Estimates for ideal, clean interfaces

We ran estimated r2SCAN+rVV10 on a film of Ce(001) on Y-terminated YB2(0001) (aluminium diboride structure) (remark: this method has passed no lab check, and failed one on pairs that react) and found that its ideal work of separation is 1.76 J/m2. We ran estimated r2SCAN+rVV10 on Te2SO7(010) grown on BaHfN2(001) and found that its ideal work of separation is 0.46 J/m2.